Machine-learning estimates, not calculations

| Compound | Functional | Work of separation [J/m²] |
|---|---|---|
| Fm-3m Ac(111) on Cmcm Pd3Te2(110) | surrogate r2SCAN+rVV10 | 2.7 |